Estimates, from a fitted model

ML-estimated volume per atom [Å³/atom]:
PClSe2F3 is 21.8
HgH6Ge6N2Cl2O is 16.49
Ge3La is 21.6
I4/mmm YbO2Si2 is 14.89
tetragonal NiPd3 (I4/mmm, #139) is 13.90
SiH6Os6N2Cl2 is 12.04
Zr4O3 is 13.98
Ba3Zr2InO9 is 14.75
GaCd2 is 20.7
tetragonal Hg5Fe2 (P4/mbm, #127) is 19.01
Mg2OsO4 is 10.77
K2Bi2Pd is 34.0
CsPt3Re6O8 is 13.70
LaZn0.2Mg0.8AgP2 is 21.6
BaCe2O4 is 17.34
Er3ZrSnPt7 is 18.40
H6RuC2ONF3 is 9.85
CeSbIr2 is 20.0
Fd-3m CsMnGaF6 is 15.60
SmZrGe is 23.5
La2Ce3Cu2Cl5O7 is 16.89
Na2Li4Zn3Cl12O24 is 14.39
Yb2TiO5 is 12.94
MnH8Si2S2N2O4 is 11.93
Ge5Rh6B2 is 13.63
Y4Al2S9 is 22.6
Ce3SnBr3 is 32.4
HoAlPt2Se4O19 is 14.08
Ti5SbSn2 is 18.82
I4/mmm EuCaP2 is 24.8
NbRuB2 is 10.50
S3ScSm is 21.4